Machine-learning estimates, not calculations

crystal  method  remark  work of separation per unit area [J/m^2]
LaMg(110) [Pm$\bar{3}$m] grown on ruthenium(10$\bar{1}$1) [P6$_{3}$/mmc]  estimated r2SCAN+rVV10  -  3.56
YRh$_{2}$(111) [Fd$\bar{3}$m] grown on zirconium monotelluride (10$\bar{1}$0) [P$\bar{6}$m2]  estimated r2SCAN+rVV10  -  1.96
Sb$_{2}$Te(0001) [P$\bar{3}$m1] grown on barium fluoride (111) [Fm$\bar{3}$m]  estimated r2SCAN+rVV10  this method failed a lab check: work of separation  0.29
KTbS$_{2}$(10$\bar{1}$4) [R$\bar{3}$m] grown on BaMg$_{2}$As$_{2}$(0001) [P$\bar{3}$m1]  estimated r2SCAN+rVV10  -  0.83